Approximate values: calculated results with some random noise added.

Estimated valence offset (film less substrate) for a cubic IrSb3 (110)/trigonal Si3N4 (10-10) stack (approximate r2SCAN+rVV10 with HSE06 band edges): 1.97 eV.
Note that the approximate r2SCAN+rVV10 with HSE06 band edges electron barrier from the lower sheet into the upper for MoS2 on HfSeS is about 0.3 eV.
Note that the approximate r²SCAN lowest energy found relative to the nearest pair (charge -2, 3.89 Å apart) for a C–N defect pair (C_N–N_O) in Si2N2O (Cmc21, orthorhombic) is -0.13 eV.
In the approximate r²SCAN description of Zn hopping between interstitial positions in ordered zinc-blende Si0.5Ge0.5 (F-43m, cubic, +2 charge state), the migration barrier (in all three dimensions) is 0.0 eV.
The approximate r²SCAN functional places the segregation energy (from the interior of Si0.75Ge0.25) for Br_i at the Si/Si0.75Ge0.25(001) heterointerface (incorporated dose: 1.66x10^14 at/cm2) (remark: the alloy is an ordered stand-in) at about 0.01 eV.
The lowest energy found relative to the nearest pair (charge +3, 4.17 Å apart) for a F–vacancy defect pair (F_O–v_O) in tetragonal TiSrO3 (I4/mcm, tetragonal) (remark: sensitive to the host's soft mode; the perfect host can distort, which the reference lacks), according to approximate r²SCAN, is about -0.18 eV.
